formula  space group  system  method  remark  (0/−) thermodynamic transition level above the valence band edge [eV]
monoclinic HfO2 (hafnium oxide)  P21/c  Co incorporated on the Hf sublattice  ML-DFT-r2SCAN  further charges may be stable  1.24
orthorhombic ordered In0.5Ga0.5N  Pmc21  Si incorporated on the N sublattice  ML-DFT-HSE06  further charges may be stable  1.38